# Properties predicted by machine learning for real and hypothetical materials (not calculations)

When an Os3Pt/amorphous ZrO2 stack is calculated with ML-r2SCAN meta-GGA (remark: a learned potential made the glass), the work of adhesion Wad for rigid separation is 2.03 J/m².